Machine-learning estimates (not first-principles results)

1. monolayer SnS on CoSi2(110): ML-r2SCAN+rVV10 with HSE06 band edges (remark: this method failed a lab check) n-type SBH 1.1 eV
2. Ga(010)/monolayer InSe junction: ML-r2SCAN+rVV10 with HSE06 band edges (remark: this method failed a lab check) n-type SBH 0.3 eV
3. As(01-12)/monolayer α-In2Se3 (octahedral In down) junction: ML-r2SCAN+rVV10 with HSE06 band edges (remark: this method failed a lab check) n-type SBH -0.3 eV
4. Ir(111)/monolayer PbI2 junction: ML-r2SCAN+rVV10 with HSE06 band edges (remark: this method failed a lab check) n-type SBH 0.4 eV
5. monolayer HfSe2 on 1T-TaS2: ML-r2SCAN+rVV10 with HSE06 band edges (remark: this method failed a lab check) n-type SBH 0.5 eV
6. ZrSiS/monolayer phosphorene junction: ML-r2SCAN+rVV10 with HSE06 band edges (remark: this method failed a lab check) n-type SBH 0.8 eV
7. monolayer ZrNCl on Rh(100): ML-r2SCAN+rVV10 with HSE06 band edges (remark: this method failed a lab check) n-type SBH 0.2 eV
8. TaN(100)/monolayer WSSe (S side down) junction: ML-r2SCAN+rVV10 with HSE06 band edges (remark: this method failed a lab check) n-type SBH 0.4 eV